Neural-network predictions (not simulated directly)

Q: What does ML-r2SCAN+rVV10 with HSE06 band edges give for interstitial H in KCdSb (P4/nmm) (remark: further charges may be stable)?
A: The (0/+) level relative to the valence band maximum is 0.30 eV.

Q: What does ML-HSE give for Cl_Te in tetragonal barium tritelluride (No. 113) (remark: further charges may be stable)?
A: The (0/+) level relative to the valence band maximum is 0.85 eV.

Q: What does ML-r2SCAN with HSE06 band edges give for O_i in hexagonal Be2GeON2 (No. 186) (remark: further charges may be stable)?
A: The (0/+) level relative to the valence band maximum is 0.89 eV.

Task: estimate the ML-DD-RSH-CAM result for Al_Mg in orthorhombic MgCu2GeSe2S2 (No. 42) (remark: further charges may be stable).
Answer: (0/+) level relative to the valence band maximum 1.97 eV

Q: What does ML-HSE give for erbium replacing lead in lead monoselenide (Fm-3m, no. 225) (remark: further charges may be stable; 4f levels left out)?
A: The (0/+) level relative to the valence band maximum is 0.73 eV.

Task: estimate the ML-r2SCAN with HSE06 band edges result for Al_Mg in orthorhombic magnesium mercury sulfide (Mg2HgS3) (No. 43) (remark: further charges may be stable).
Answer: (0/+) level relative to the valence band maximum 2.71 eV

Q: What does ML-DD-RSH-CAM give for K on Ac's site in KAcO2 (R-3m) (remark: further charges may be stable)?
A: The (0/+) level relative to the valence band maximum is 1.39 eV.

Q: What does ML-r2SCAN+rVV10 with HSE06 band edges give for Ni_Hg in trigonal mercury sulfide (No. 154) (remark: further charges may be stable)?
A: The (0/+) level relative to the valence band maximum is 0.35 eV.

Q: What does ML-DD-RSH-CAM give for Li_Ca in orthorhombic perovskite potassium calcium fluoride (remark: further charges may be stable)?
A: The (0/+) level relative to the valence band maximum is 2.63 eV.

Task: estimate the ML-r2SCAN with HSE06 band edges result for Zr_In in orthorhombic indium aluminum nitride (InAl2N3) (No. 36) (remark: further charges may be stable).
Answer: (0/+) level relative to the valence band maximum 3.36 eV

Task: estimate the ML-r2SCAN with HSE06 band edges result for F on Se's site in BiIrSe (P213) (remark: further charges may be stable).
Answer: (0/+) level relative to the valence band maximum 1.06 eV

Q: What does ML-r2SCAN with HSE06 band edges give for Mg_Cu in cubic copper tungsten oxide (Cu3WO6) (No. 205) (remark: further charges may be stable)?
A: The (0/+) level relative to the valence band maximum is 2.06 eV.

Task: estimate the ML-DD-RSH-CAM result for Ir on O's site in MoO3 (P21/m) (remark: further charges may be stable).
Answer: (0/+) level relative to the valence band maximum 3.10 eV

Q: What does ML-HSE give for In_O in cubic titanium indium gallium oxide (Ti8In7GaO28) (No. 227) (remark: further charges may be stable)?
A: The (0/+) level relative to the valence band maximum is 3.48 eV.

Q: What does ML-HSE give for H_i in orthorhombic silver niobium oxide (AgNb3O8) (No. 72) (remark: further charges may be stable)?
A: The (0/+) level relative to the valence band maximum is 2.83 eV.

Task: estimate the ML-r2SCAN with HSE06 band edges result for N_i in tetragonal yttrium aluminum nitride (YAlN2) (No. 122) (remark: further charges may be stable).
Answer: (0/+) level relative to the valence band maximum 1.09 eV